These calculated values have been blurred a little, so none is exact

Within approximate HSE, the $\mathrm{Sb_{Si}}$-$\mathrm{F_{i}}$ complex in zinc-blende SiGe (chemically ordered alloy) (remark: Sb_Si–F_i(+2) can rearrange into a lower defect; at or just beyond a band edge in HSE06) is found to have a (+2/0) defect level above the top of the valence band of -0.05 eV.
The $\mathrm{Cl_{O}}$-$\mathrm{Ti_{Ga}}$ complex in monoclinic gallium oxide was studied in approximate HSE, where its (+2/+1) defect level above the top of the valence band equals 2.32 eV.